Estimates from a network trained on simulations for materials that may not exist

Crystal & Space group & Method & Remark & Result \\
\hline
Tc2PtO & P-6m2 & ML-r2SCAN meta-GGA & - & shear modulus 115 GPa \\
interface between V3Pd and GaN (000-1) & - & ML-r2SCAN meta-GGA & - & interface energy 0.7 J/m² \\
amorphous Ge36Te46S18 & - & ML-r2SCAN+rVV10 & a learned potential made the glass & formation energy 0.0 eV/atom \\
SiO2-GeO2-B2O3 glass (41.3 mol% GeO2 and 11.7 mol% B2O3, balance SiO2) & - & ML-r2SCAN with HSE06's shift & a learned potential made the glass; this method failed a lab check & estimated Tauc gap 5.9 eV \\